Machine-learning estimates, not calculations

ferroelectric orthorhombic HfO2, indium–tantalum defect pair (In_Hf–Ta_Hf)
functional: surrogate HSE06
Eb (positive = bound) for In_Hf (q = 0) + Ta_Hf (q = +1) → (In_Hf-Ta_Hf) (q = +1): 0.11 eV

4H-SiC (space group No. 186), tantalum–nitrogen defect pair (Ta_C–N_i)
functional: surrogate HSE06
remark: shallow levels aren't counted
(+/0) CTL above the VBM: 1.4 eV